# Neural-network predictions for real and hypothetical materials (not calculations)

interface between V2Ga5 and AlN(10-10); ML-DFT (r2SCAN); interface energy E_int: 2.17 J m⁻²
interface between TiNi and AlGaSb2(001); ML-DFT (r2SCAN); interface energy E_int: 0.48 J m⁻²
Rh2Si on AlGaAs2(110); ML-DFT (r2SCAN); interface energy E_int: 0.85 J m⁻²
interface between RuZn3 and Si(001); ML-DFT (r2SCAN); interface energy E_int: 0.66 J m⁻²
interface between Hf5Si3 and 4H-SiC(000-1); ML-DFT (r2SCAN); interface energy E_int: 1.82 J m⁻²
interface between Sm and ZnSe(110); ML-DFT (r2SCAN); interface energy E_int: -3.59 J m⁻²
interface between TiZn3 and Si(111); ML-DFT (r2SCAN); interface energy E_int: 0.55 J m⁻²
interface between Mg and AlAs(001); ML-DFT (r2SCAN); interface energy E_int: 0.09 J m⁻²
interface between HfSn and 3C-SiC(110); ML-DFT (r2SCAN); interface energy E_int: 1.56 J m⁻²
interface between W2B and Si(001), with interfacial Cl; ML-DFT (r2SCAN); interface energy E_int: 1.61 J m⁻²
NiSb2 on Si(001); ML-DFT (r2SCAN); interface energy E_int: 0.70 J m⁻²
CaSi on AlN(000-1); ML-DFT (r2SCAN); interface energy E_int: 1.65 J m⁻²
NiSi on InAlAs2(110); ML-DFT (r2SCAN); interface energy E_int: 1.25 J m⁻²
interface between LaGa2 and CdTe(001); ML-DFT (r2SCAN); interface energy E_int: -0.36 J m⁻²
interface between TiSi and diamond(001); ML-DFT (r2SCAN); interface energy E_int: 3.35 J m⁻²
interface between VRh and InAlAs2(110); ML-DFT (r2SCAN); interface energy E_int: 0.46 J m⁻²